Surrogate-model predictions for possibly hypothetical materials (not calculations):

AgScZr2O6 [C2/c]; ML-r²SCAN; effective hole mass 5.3 m₀
monoclinic In1 Li1 S1 [C2/m, monoclinic], V$_{\mathrm{S}}^{×}$ defect, S-rich; ML-r2SCAN+rVV10; E$_f$ 3.35 eV
V3W5 [P4/mmm]; ML-PBEsol; electrical resistivity at 300 K 5.1 μΩ-cm
orthorhombic O4 Sn1 Ti1 [Pmc2$_1$, orthorhombic]; ML-PBE0 (remark: without LO-TO splitting); top zone-centre optical mode 803 1/cm
ZrGe2 on InAlAs2(110); ML-r2SCAN with HSE06 band edges (remark: this method failed a lab check); E$_c$ − E$_F$ at the interface 0.48 eV
monoclinic Li3 Nb1 S3 Te1 [P2$_1$, monoclinic], (001) face; ML-r2SCAN+rVV10; ionization energy 6.03 eV
non-crystalline SnGaZnO$_x$ (Sn:Ga:Zn = 58:24:18); ML-r2SCAN+rVV10 (remark: a learned potential made the glass); modulus of elasticity in tension 124 GPa
monoclinic Ba1 S9 Te4 [Cc, monoclinic], Te$_{\mathrm{i}}$ defect; ML-r2SCAN with HSE06 band edges (remark: further charges may be stable); ε(+/0) − E$_v$ 1.03 eV
rhombohedral Bi1 Se2 Y1 [R$\bar{3}$m, rhombohedral], (10$\bar{1}$7) face; ML-r2SCAN+rVV10; E$_{surf}$ 0.44 J/m²
ML SnO/Zn(0001) interface; ML-r2SCAN+rVV10; energy per unit area to separate the interface into unrelaxed slabs 0.40 J/m²
monoclinic Ac2 B3 Ho1 Li6 O12 [P2$_1$/c, monoclinic]; ML-r2SCAN and HSE06; static relative permittivity 13.3
tetragonal Cu3 Ru1 V2 [I4$_1$/amd, tetragonal]; ML-r2SCAN, quasi-harmonic to first order; mean linear thermal expansion coefficient at 300 K from r2SCAN 10.4 10⁻⁶/K
tetragonal ordered Hf$_{0.25}$Ti$_{0.75}$Nb [P$\bar{4}$m2, tetragonal]; ML-PBEsol; electrical resistivity at 300 K 92 μΩ-cm
Al7Sn16NbO32 [Cm]; ML-r²SCAN; B$_0$ 57 GPa
rhombohedral Co2 Ge3 S3 [R$\bar{3}$, rhombohedral], As$_{\mathrm{S}}$ defect; ML-r2SCAN with HSE06 band edges (remark: further charges may be stable); ε(0/-) − E$_v$ 0.01 eV
cubic TiPtGe(110) on top of cubic Mg$_2$Si(110); ML-r2SCAN+rVV10 with HSE06 band edges; hole barrier from TiPtGe into Mg$_2$Si 0.08 eV